Estimated by a model fitted to DFT

Task: estimate the surrogate HSE06 result for Ge on the Si site next to a N interstitial in α-quartz SiO2 (space group P3221) (remark: shallow levels aren't counted).
Answer: ε(0/-1) − E_V 3.74 eV

Q: What does estimated HSE06 give for a vacancy on the C sublattice and an interstitial Cl atom on neighbouring sites in 4H-SiC?
A: The binding energy (positive if they attract) (v_C(-1) + Cl_i(+1) → v_C–Cl_i(0)) is 3.91 eV.

Q: What does estimated HSE06 give for a complex of nitrogen substituting for oxygen and a Sn_Cu substitution in cuprite Cu2O?
A: The energy lowering upon pairing, N_O(0) + Sn_Cu(+1) → N_O–Sn_Cu(+1) is 0.61 eV.

Task: estimate the surrogate HSE06 result for a complex of an extra, interstitial hydrogen atom and a potassium atom at an interstitial site in θ-Al2O3 (space group C2/m).
Answer: neutral binding energy 4.24 eV

Q: What does surrogate HSE06 give for Hf on Ga's site next to Sn on Ga's site in wurtzite GaN (space group P63mc) (remark: shallow levels aren't counted)?
A: The +1/0 thermodynamic level (from VBM) is 3.17 eV.

Task: estimate the surrogate HSE06 result for one Sn atom in place of a host Si atom next to one Na atom in an interstitial position in beta-Si3N4 (space group P63/m).
Answer: equilibrium binding energy at the valence band's top 0.14 eV

Q: What does ML-estimated HSE06 give for a nearest-neighbor pair of Fe replacing an Al atom and Cu in place of one Al atom in rhombohedral LaAlO3 (space group R-3c)?
A: The complex binding energy with E_F at the valence band's top is -0.26 eV.

Q: What does estimated HSE give for vanadium in an interstitial position complexed with P substituting for Se in 2H-WSe₂ (space group #194)?
A: The binding energy (positive if they attract) (Fermi level at the conduction band's bottom) is 0.56 eV.

Task: estimate the ML-HSE06 result for the Re_C-V_C pair in the +1 charge state in C (diamond-cubic).
Answer: long-range migration barrier 8.14 eV

Q: What does ML-r2SCAN give for the +2 state of interstitial Zr atoms in InP (space group F-43m) (zinc-blende)?
A: The diffusion barrier is 1.59 eV.

Task: estimate the ML-estimated HSE06 result for the K_Ti-Li_Ti pair in anatase (TiO2).
Answer: reaction energy gain for K_Ti(-1) + Li_Ti(-3) → K_Ti–Li_Ti(-4) 0.74 eV

Task: estimate the ML-HSE06 result for the Cd_Hf-F_O pair in HfZrO4 (space group Pc) (an ordered alloy) (remark: shallow levels aren't counted).
Answer: ε(0/-1) referenced to the valence band edge 0.93 eV

Task: estimate the ML-predicted HSE06 result for the 1NN complex of Sr substituting for In with a single Zn atom replacing Ga in CuAu-I ordered InGaAs2 (space group P-4m2) (an ordered alloy).
Answer: binding energy (attraction positive) for Sr_In(-1) + Zn_Ga(-1) → Sr_In–Zn_Ga(-2) -0.33 eV

Task: estimate the ML-predicted r2SCAN result for Nb_Si + V_Si complex [0] in Si (space group Fd-3m) (diamond-cubic).
Answer: diffusion barrier 2.08 eV

Task: estimate the surrogate HSE06 result for Al on Si's site next to interstitial Co in SiGe, ordered as zinc blende (the real alloy is random).
Answer: binding energy of the complex formed via Al_Si(-1) + Co_i(+1) → Al_Si–Co_i(0) 0.45 eV

Task: estimate the estimated r2SCAN result for O migration by the vacancy mechanism in Ti (space group P63/mmc) (hcp, on Ti's site, paired with a vacancy of Ti).
Answer: migration energy 1.23 eV

Q: What does ML-HSE06 give for a complex of the O_Sb substitutional defect and an empty Ga lattice site at nearest-neighbour separation in zinc-blende GaSb (remark: shallow levels aren't counted)?
A: The thermodynamic charge transition level (-1/-2) from the valence band is 0.22 eV.

Task: estimate the surrogate HSE06 result for P on N's site next to interstitial H in wurtzite AlN.
Answer: complex binding energy, P_N(0) + H_i(+1) → P_N–H_i(+1) 0.6 eV

Task: estimate the ML-predicted HSE06 result for the 1NN complex of W occupying one Ga site with the Hf_Ga substitutional defect in zinc-blende GaAs (space group F-43m) (remark: shallow levels aren't counted).
Answer: E(+2/+1) − E_VBM 0.75 eV

Task: estimate the estimated HSE06 result for the 1NN complex of Ga occupying one Ge site with the Cu_i defect in α-quartz GeO2.
Answer: binding energy (Fermi level at the conduction band's bottom) -0.09 eV

Task: estimate the ML-HSE06 result for a complex of an empty Y lattice site and the Zn-on-Y substitution at nearest-neighbour separation in cubic Y2O3.
Answer: neutral-state association energy 1.36 eV

Q: What does surrogate HSE06 give for the Ca_Ga-Cu_i complex in beta-Ga2O3 (space group C2/m) (remark: shallow levels aren't counted)?
A: The location of ε(+1/0) above the valence band edge is 2.28 eV.

Task: estimate the estimated HSE06 result for a complex of substitutional S on the O sublattice and a vacant Sn site in rutile SnO2.
Answer: fixed-charge binding energy for S_O(0) + v_Sn(-1) → S_O–v_Sn(-1) 3.92 eV

Task: estimate the estimated HSE06 result for the W-on-Zr substitution with substitutional Cl on the O site as its nearest neighbour in monoclinic ZrO2 (remark: shallow levels aren't counted).
Answer: E(+5/+3) − E_VBM 0.19 eV